ML-r2SCAN with spin–orbit coupling predicts that AgSnIrS4 in Imma has a conduction-band spin splitting of 0.0 meV.